At the ML-HSE06 level, Fe₂MoO₆ in P4₂/mnm shows a high-frequency dielectric constant ε∞ of 6.83.
At the ML-HSE06 level, In₂GeS in R3̄m shows a predicted VBM–CBM gap of 0.00 eV.
At the ML-r²SCAN with HSE06 band edges level, V3Sb on 6H-SiC(000-1) (remark: this method failed a lab check) shows a Schottky barrier height for electrons of 1.19 eV.
At the ML-PBEsol level, MgZrSc₄Ni₄ in P4/mbm shows a shear modulus G of 31.7 GPa.
According to ML-r²SCAN+rVV10, monolayer PdSe2 on ZrN(100) has a Wad (unrelaxed) of 3.03 J/m².
At the ML-r2SCAN level, Y₂Nb₃In₆Ni₉Ag₄ in P3̄m1 shows an incompressibility of 122 GPa.
According to ML-r²SCAN+rVV10, Si₇PdPt₇SeS₂₂ in C2/m (at 300 K) has an isotopically pure κph of 12.8 W/m·K.
According to ML-r²SCAN with HSE06's shift, a-Hf–Zr–Y–O (19 at.% Hf, 11.5 at.% Zr, 3.4 at.% Y and 66.1 at.% O) (remark: a learned potential made the glass; this method failed a lab check) has a predicted Eg (Tauc) of 5.26 eV.
At the ML-r²SCAN+rVV10 and HSE06 level, Y₆Sb₃TeO₁₈ in P2₁/m shows a static dielectric constant ε0 of 17.4.
According to ML-r²SCAN+rVV10 with HSE06 band edges, 1L-GaS contacted by Ag(110) (remark: this method failed a lab check) has a Schottky barrier height for electrons of 0.39 eV.
At the ML-r2SCAN level, Li₃PO₄ (lithium phosphate) in P4̄2₁c shows an incompressibility of 79 GPa.
According to ML-HSE06, Si₃As₂S₃ in P4₂/mnm has a predicted VBM–CBM gap of 2.35 eV.